Approximate values from a learned model for possibly hypothetical materials (not simulated directly).

We ran ML-r2SCAN, quasi-harmonic to first order on TiPd₂ (Pnma) and found that its mean linear thermal expansion at 300 K by r2SCAN is 11.7 10⁻⁶/K.

We ran ML-r2SCAN+rVV10 on KGa₁₃Te₂₀ (R3) and found that its bulk modulus is 23.8 GPa.